# Approximate values from a learned model for known or invented materials

ML-HSE06 with spin–orbit coupling run on junction between Al₀.₈₇₅In₀.₁₂₅N and Zn₀.₉₃₇₅Mg₀.₀₆₂₅O, coherently strained to (0001)-oriented GaN (remark: this method failed a lab check) finished: hole barrier from the first layer into the second = -0.48 eV
ML-HSE06 with spin–orbit coupling run on junction between In₀.₆₂₅Ga₀.₃₇₅As₀.₉₃₇₅P₀.₀₆₂₅ and InP, coherently strained to (110)-oriented ZnTe (remark: this method failed a lab check) finished: hole barrier from the first layer into the second = 0.37 eV
ML-HSE06 with spin–orbit coupling run on junction between GaAs and Al₀.₂₅In₀.₇₅As, coherently strained to (001)-oriented InP (remark: this method failed a lab check) finished: hole barrier from the first layer into the second = 0.23 eV
ML-HSE06 with spin–orbit coupling run on junction between In₀.₅₆₂₅Al₀.₁₈₇₅Ga₀.₂₅P and Al₀.₃₁₂₅In₀.₆₈₇₅P, coherently strained to (001)-oriented GaAs (remark: this method failed a lab check) finished: hole barrier from the first layer into the second = -0.01 eV
ML-HSE06 with spin–orbit coupling run on junction between Ge₀.₅₃₁₂₅Si₀.₄₆₈₇₅ and Si, coherently strained to (001)-oriented Si₀.₂₅Ge₀.₇₅ (remark: this method failed a lab check) finished: hole barrier from the first layer into the second = 0.26 eV
ML-HSE06 with spin–orbit coupling run on junction between Ga₀.₈₁₂₅In₀.₁₈₇₅P and In₀.₈₁₂₅Al₀.₁₈₇₅As₀.₁₂₅P₀.₈₇₅, coherently strained to (001)-oriented In₀.₅Al₀.₅As₀.₇₅Sb₀.₂₅ (remark: this method failed a lab check) finished: hole barrier from the first layer into the second = 0.33 eV
ML-HSE06 with spin–orbit coupling run on junction between MgS and AlSb₀.₀₆₂₅P₀.₉₃₇₅, coherently strained to (001)-oriented Zn₀.₅₆₂₅Cd₀.₄₃₇₅Se (remark: this method failed a lab check) finished: hole barrier from the first layer into the second = -1.99 eV
ML-HSE06 with spin–orbit coupling run on InAs0.9375Sb0.0625/In0.1875Al0.8125As0.125Sb0.875 on InAs(001) (remark: this method failed a lab check) finished: hole barrier from the first layer into the second = -0.20 eV
ML-HSE06 with spin–orbit coupling run on junction between Ga₀.₀₆₂₅In₀.₉₃₇₅As and Cd₀.₀₆₂₅Zn₀.₉₃₇₅Te, coherently strained to (110)-oriented In₀.₈₇₅Al₀.₁₂₅As (remark: this method failed a lab check) finished: hole barrier from the first layer into the second = 0.07 eV
ML-HSE06 with spin–orbit coupling run on junction between In₀.₄₃₇₅Ga₀.₅₆₂₅As₀.₆₂₅P₀.₃₇₅ and Al₀.₅Ga₀.₅As₀.₉₃₇₅P₀.₀₆₂₅, coherently strained to (001)-oriented GaAs (remark: this method failed a lab check) finished: hole barrier from the first layer into the second = 0.26 eV
ML-HSE06 with spin–orbit coupling run on junction between Cd₀.₆₂₅Zn₀.₃₇₅Se and Al₀.₁₂₅Ga₀.₈₇₅As₀.₅₆₂₅Sb₀.₄₃₇₅, coherently strained to (001)-oriented InP (remark: this method failed a lab check) finished: hole barrier from the first layer into the second = -1.16 eV
ML-HSE06 with spin–orbit coupling run on junction between GaSb₀.₉₃₇₅As₀.₀₆₂₅ and Al₀.₈₁₂₅Ga₀.₁₈₇₅As₀.₆₂₅P₀.₃₇₅, coherently strained to (001)-oriented In₀.₁₂₅Al₀.₈₇₅As (remark: this method failed a lab check) finished: hole barrier from the first layer into the second = 1.53 eV